Estimates, from a fitted model

ML-estimated direct gap [electron volts]:
triclinic AuGa₃O₆ (No. 2): 3.40
Be₂Si: 2.88
Nd₂S₀.₂Se₂.₈: 1.85
Al₁.₈Sc₀.₂O₃: 7.28
C0.25O0.75 (Fd-3m): 5.83
Mo₃Zn₉SmN₁₃: 3.13
Sn0.94In0.06S: 1.28
CdB₂S₄: 3.54
LiI₀.₆₈Br₀.₃₂: 5.68
Ge₀.₈₄Mn₀.₁₆S: 1.61
La1.44Bi0.56S3: 1.80
YTlTe₂: 1.43
KZnN: 1.71
Ge₃P₃Ru: 1.52
Ga₂NiSe₄: 1.17
Sn₀.₈₃In₀.₁₇S: 1.43
Sb₂Se₀.₁₅S₂.₈₅: 1.61
Rb2GeTe3 (Imm2): 1.06
Li3GaHgTe2Se2: 1.70
rhombohedral In₄ZnAs₄Se (No. 160): 0.79
DyYbO3: 3.34
Ga0.73Fe1.27O3: 2.63
Li₀.₀₂Pr₀.₉₈Te₁.₁₉As₀.₈₁: 0.71
hexagonal Ga₄SiC₄ (No. 186): 2.67